These calculated values have been blurred a little, so none is exact

bixbyite Y2O3, interstitial C, q = -2
functional: approximate r2SCAN
migration barrier (along [0 1 0]): 1.57 eV

ordered crystalline ZnGaInO₄, interstitial vanadium diffusion, q = +4, unpaired electrons: 1
functional: approximate r2SCAN
remark: In r2SCAN a form with the displaced host atom further from the guest, or the host further rearranged, lies up to 0.4 eV below the lowest compact form
migration barrier Em in the [0 1 0] direction: 1.37 eV

rock-salt MgO, +4 state of diffusing Zr interstitials
functional: approximate r2SCAN
remark: 1 of the search's elastic bands or relaxations gave no result, which could hide a lower path; r2SCAN's barrier changed by -0.43 eV from the smaller supercell to the larger, so it may not be converged in the cell's size
long-range migration barrier (in all three dimensions): 4.54 eV

SiGe [F-43m], interstitial Na atoms [+1], ordered zinc-blende
functional: approximate r2SCAN
migration barrier (in all three dimensions): 1.13 eV

WSe2 [P63/mmc], interstitial Ta atoms in the 0 charge state, bulk 2H, unpaired electrons: 5
functional: approximate r2SCAN
remark: If the spin changes on the way, to 1 unpaired electrons, the barrier in r2SCAN could be as low as 1.43 eV; If the spin changes on the way, to 3 unpaired electrons, the barrier in r2SCAN in the smaller cell could be as low as 1.36 eV
migration barrier (within the (0 0 1) plane): 1.7 eV

AlAs [F-43m], Mg substituting Al and migrating via a Al vacancy with charge -4, zinc-blende
functional: approximate r2SCAN
remark: The guest and the vacancy have formal charges of one sign, so they may repel, and be kept together only by the definition; In r2SCAN a form with the empty site further from the guest, or the host further rearranged, lies up to 0.3 eV below the lowest compact form; The r2SCAN search in 216 sites also met a path whose top is at only about 1.5 eV
activation energy for migration (in all three dimensions): 1.48 eV

SiO2 [P3221], vacancy-assisted C on O sites (with V_O) in the -2 charge state, α-quartz
functional: approximate HSE06
remark: The r2SCAN search in the smaller supercell gave a path whose top lies 0.4 eV above this path's highest saddle in that same cell; In r2SCAN a form with the empty site further from the guest, or the host further rearranged, lies up to 0.8 eV below the lowest compact form; The r2SCAN search in 72 sites also met a path whose top is at only about 4.2 eV; The lowest form's or the saddle's largest moves, in the smaller cell and then in HSE06, add up to over 0.8 Å, so HSE06's value is less sure
migration energy (along [0 0 1]): 4.44 eV

Ga2O3 [C2/m], +1 state of interstitially diffusing K, β-phase
functional: approximate r2SCAN
rate-limiting migration barrier (along [0 1 0]): 0.03 eV